Machine-learning estimates, not calculations

[ML-r²SCAN+rVV10] MgO(100) on top of MnO₂(100): ideal work of separation = 1.08 J/m^2
[ML-r²SCAN+rVV10] VIr₃(110) on top of hexagonal Co(101̄0): ideal work of separation = 4.29 J/m^2
[ML-r²SCAN+rVV10] LaCu₂(101̄0) on top of Co₂Si(101): ideal work of separation = 3.72 J/m^2
[ML-r²SCAN+rVV10] SrCl₂(111) on top of cubic CsPbBr₃(100): ideal work of separation = 0.3 J/m^2
[ML-r²SCAN+rVV10] Au(001) on top of Sb₂O₃(100) (remark: this method failed a lab check: a work of adhesion's change between two substrates): ideal work of separation = 0.62 J/m^2
[ML-r²SCAN+rVV10] I4/mcm W5Si3(110) on R-3m RbTbSe2(10-11) (remark: this method failed a lab check: work of separation): ideal work of separation = 1.15 J/m^2
[ML-r²SCAN+rVV10] CuAu(101) on top of RuO₂(100) (remark: this method has passed no lab check, and failed one on pairs that react): ideal work of separation = 1.44 J/m^2
[ML-r²SCAN+rVV10] Nb₅Te₄(100) on top of Nb₃Te₄(101̄0): ideal work of separation = 1.13 J/m^2
[ML-r²SCAN+rVV10] HfS₂(0001) on top of Cs₂PtCl₆(111): ideal work of separation = 0.22 J/m^2
[ML-r²SCAN+rVV10] I41md NbP(001) on Cmcm CrB(111): ideal work of separation = 4.74 J/m^2
[ML-r²SCAN+rVV10] TaN(101̄0) [P6̄m2] on top of CuMnAs(001): ideal work of separation = 2.21 J/m^2
[ML-r²SCAN+rVV10] TiN(100) on top of TiIr₃(100): ideal work of separation = 2.93 J/m^2
[ML-r²SCAN+rVV10] CaCN₂(011̄2) on top of LiBr(100): ideal work of separation = 0.41 J/m^2
[ML-r²SCAN+rVV10] CuPd(110) on PtSi(011) (MnP structure) (remark: this method has passed no lab check, and failed one on pairs that react): ideal work of separation = 3.16 J/m^2
[ML-r²SCAN+rVV10] Sr(111) on Al2O3(01−12) (corundum structure) (remark: this method failed a lab check: a work of adhesion's change between two substrates): ideal work of separation = 1.02 J/m^2
[ML-r²SCAN+rVV10] V₃Ge(111) on top of MgBe₂N₂(0001) (remark: this method failed a lab check: work of separation): ideal work of separation = 1.79 J/m^2
[ML-r²SCAN+rVV10] Pnma Ru2Si(001) on Pmmn Ag3Sn(100): ideal work of separation = 2.4 J/m^2
[ML-r²SCAN+rVV10] Zr(101̄0) on top of InSe(0001) [P6̄m2] (remark: this method failed a lab check: work of separation): ideal work of separation = 2.5 J/m^2
[ML-r²SCAN+rVV10] NiO(100) on top of BaSe(100): ideal work of separation = 0.63 J/m^2
[ML-r²SCAN+rVV10] ZnGeAs₂(100) on top of ThOS(001): ideal work of separation = 0.51 J/m^2
[ML-r²SCAN+rVV10] YbIn(100) on top of Ga₂AsP(100) [zincblende (110)] (remark: this method failed a lab check: work of separation): ideal work of separation = 1.79 J/m^2
[ML-r²SCAN+rVV10] YGe₃(001) on top of YGa₂(112̄0): ideal work of separation = 2.04 J/m^2
[ML-r²SCAN+rVV10] MnIr(112) on top of Bi₂O₂Te(103) (remark: this method failed a lab check: work of separation): ideal work of separation = 1.88 J/m^2
[ML-r²SCAN+rVV10] Cmcm Ca3VN3(010) on P312 SrGeTeO6(0001): ideal work of separation = 1.48 J/m^2